Values estimated by a neural network for materials that may not exist:

When Fr3CsPu4Hg4Se12 (No. 63) is calculated with ML-HSE06, the estimated electronic band gap is 1.54 eV.

When InAs with an a-La0.6Y0.4O1.5 overlayer is calculated with ML-r²SCAN with hybrid band edges (remark: a learned potential made the glass; this method failed a lab check), the electron injection barrier is 3.25 eV.

We ran ML-r2SCAN on a neutral Mo vacancy in SmHf2Mo4 (Cmcm) (Mo-rich) and found that its formation enthalpy is 2.11 eV.

When the (210) surface of NbSn (No. 62) is calculated with ML-r2SCAN, the work function is 4.36 eV.